Surrogate-model predictions

Task: estimate the ML-r2SCAN+rVV10 result for β-Mg2Si (111) deposited on rhombohedral ZnTiO3 (0001).
Answer: ideal work of separation (W_sep) 1.59 J m-2

Q: What does ML-r2SCAN+rVV10 give for orthorhombic LaYO3 (100) deposited on tetragonal AgLaOS (102)?
A: The ideal work of separation (W_sep) is 1.08 J m-2.

Task: estimate the ML-r2SCAN+rVV10 result for monoclinic Hf2Te (100) deposited on NaCl-type HoS (100).
Answer: ideal work of separation (W_sep) 1.18 J m-2

Task: estimate the ML-r2SCAN+rVV10 result for cubic LiI (100) deposited on orthorhombic Sc2Te3 (001).
Answer: ideal work of separation (W_sep) 0.29 J m-2

Task: estimate the ML-r2SCAN+rVV10 result for Ca (001) on LaB6 (111) (remark: this method has passed no lab check, and failed one on pairs that react).
Answer: separation work 1.43 J m-2

Q: What does ML-r2SCAN+rVV10 give for hexagonal TaSi2 (10-10) deposited on tetragonal NbTe4 (100)?
A: The ideal work of separation (W_sep) is 1.54 J m-2.

Q: What does ML-r2SCAN+rVV10 give for tetragonal Hf2Si (211) deposited on trirutile MgTa2O6 (100) (remark: this method failed a lab check: work of separation)?
A: The ideal work of separation (W_sep) is 1.93 J m-2.

Q: What does ML-r2SCAN+rVV10 give for tetragonal MoO2 (101) deposited on hexagonal TaSi2 (0001)?
A: The ideal work of separation (W_sep) is 2.76 J m-2.

Q: What does ML-r2SCAN+rVV10 give for hexagonal Mg (10-10) deposited on orthorhombic AlInN2 (010) [wurtzite (10-10)] (remark: this method failed a lab check: work of separation)?
A: The ideal work of separation (W_sep) is 2.48 J m-2.

Q: What does ML-r2SCAN+rVV10 give for fcc Cu (110) deposited on cubic MgSe (100) (remark: this method failed a lab check: work of separation)?
A: The ideal work of separation (W_sep) is 1.08 J m-2.

Q: What does ML-r2SCAN+rVV10 give for orthorhombic AlTaO4 (010) deposited on cubic InAs (110)?
A: The ideal work of separation (W_sep) is 0.39 J m-2.

Q: What does ML-r2SCAN+rVV10 give for tetragonal CoSn2 (100) deposited on trigonal SrMg2Sb2 (0001) (remark: this method failed a lab check: work of separation)?
A: The ideal work of separation (W_sep) is 0.92 J m-2.

Q: What does ML-r2SCAN+rVV10 give for perovskite Ti3AlN (100) deposited on cubic TiNiSn (110) (remark: this method failed a lab check: work of separation)?
A: The ideal work of separation (W_sep) is 3 J m-2.

Q: What does ML-r2SCAN+rVV10 give for Fm-3m ZrC(100) on Fm-3m NdSe(100)?
A: The ideal work of separation (W_sep) is 1.3 J m-2.

Task: estimate the ML-r2SCAN+rVV10 result for Ag(001) on YTaO4(−111) (M′-fergusonite structure) (remark: this method failed a lab check: a work of adhesion's change between two substrates).
Answer: separation work 0.66 J m-2

Q: What does ML-r2SCAN+rVV10 give for Im-3m Cr(100) on Pnma Ca2Si(100) (remark: this method failed a lab check: work of separation)?
A: The ideal work of separation (W_sep) is 1.35 J m-2.

Q: What does ML-r2SCAN+rVV10 give for rhombohedral PdCoO2 (01-15) deposited on rhombohedral MgB9N (0001) (remark: this method failed a lab check: work of separation)?
A: The ideal work of separation (W_sep) is 2.94 J m-2.

Q: What does ML-r2SCAN+rVV10 give for hexagonal Zr (0001) deposited on tetragonal W2B (001)?
A: The ideal work of separation (W_sep) is 5 J m-2.

Task: estimate the ML-r2SCAN+rVV10 result for α-GaGeTe (0001) deposited on cubic Y2O3 (110).
Answer: ideal work of separation (W_sep) 0.42 J m-2

Q: What does ML-r2SCAN+rVV10 give for cubic Cu3Au (110) deposited on L12 VRh3 (111)?
A: The ideal work of separation (W_sep) is 3.47 J m-2.

Q: What does ML-r2SCAN+rVV10 give for marcasite-type CuSe2 (010) deposited on hexagonal BaAg5 (11-21)?
A: The ideal work of separation (W_sep) is 1.57 J m-2.

Task: estimate the ML-r2SCAN+rVV10 result for Sr (001) on CoSi2 (111) (remark: this method has passed no lab check, and failed one on pairs that react).
Answer: separation work 2.04 J m-2

Task: estimate the ML-r2SCAN+rVV10 result for cubic Laves phase HfMo2 (110) deposited on cubic Sr3SnO (100).
Answer: ideal work of separation (W_sep) 2.14 J m-2

Task: estimate the ML-r2SCAN+rVV10 result for Zr(0001) on TiN(110) (rock salt structure) (remark: this method has passed no lab check, and failed one on pairs that react).
Answer: separation work 4.22 J m-2